ML-r²SCAN+rVV10 gives Na2In2Bi2B3Br11 (Cm) a hole mass of 1.22 m0. ML-r²SCAN+U gives LaF3 (Cmcm) a hole mass of 3.9 m0. ML-r2SCAN meta-GGA predicts that Gd3B4AsO13 (P-1, #2) has a hole mass of 9.8 m0. ML-r²SCAN+U predicts that AuTiF6 (C2/m) has a hole mass of 14.0 m0. ML-r2SCAN meta-GGA gives Li2Cu2HfS4 (I-42m) a hole mass of 1.82 m0. ML-r²SCAN+rVV10 gives NaLi3Y4Sn4S12 (P21/m, #11) a hole mass of 0.61 m0. ML-r²SCAN+rVV10 predicts that Tl5In5Sn6Cl22 (C2/m, #12) has a hole mass of 1.77 m0. ML-r²SCAN+rVV10 predicts that K8As2Po (Immm) has a hole mass of 3.7 m0. ML-r2SCAN meta-GGA predicts that RaSr5O6 (Pnna, #52) has a hole mass of 1.70 m0. ML-r²SCAN+U predicts that ScTaO4 (P2/c) has a hole mass of 3.13 m0. ML-r²SCAN+rVV10 gives C36H16N4O2 (Cmc21, #36) a hole mass of 4.4 m0. ML-r2SCAN meta-GGA gives CsHf3Ga2As5O21 (Pmm2) a hole mass of 6.3 m0. ML-r²SCAN+U+rVV10 predicts that Cr(NH2SO3)2·4H2O (P21/c, #14) has a hole mass of 28.0 m0. ML-r²SCAN+U+rVV10 predicts that V3O7 (trivanadium heptaoxide) (Pmmn, #59) has a hole mass of 9.1 m0. ML-r²SCAN+U predicts that ZnCoP2O7 (Cmcm, #63) has a hole mass of 9.6 m0. ML-r2SCAN meta-GGA predicts that Ba7H12Cl2 (P-6) has a hole mass of 3.9 m0. ML-r2SCAN meta-GGA gives Rb3NaZn2H8 (P-3m1, #164) a hole mass of 1.85 m0. ML-r²SCAN+U predicts that K3Fe5(VO4)6 (P-4c2, #116) has a hole mass of 7.7 m0. ML-r²SCAN+U predicts that Pd2F5 (Pnna) has a hole mass of 3.4 m0. ML-r2SCAN meta-GGA predicts that Zn2YSbO6 (R3) has a hole mass of 4.4 m0. ML-r²SCAN+U predicts that TeB4O8 (C2/c, #15) has a hole mass of 2.60 m0. ML-r²SCAN+U predicts that CaNiF5 (C2/c, #15) has a hole mass of 2.81 m0. ML-r2SCAN meta-GGA predicts that NaSb (P21/c, #14) has a hole mass of 0.84 m0. ML-r²SCAN+rVV10 gives C7H5IO (P212121, #19) a hole mass of 5.2 m0.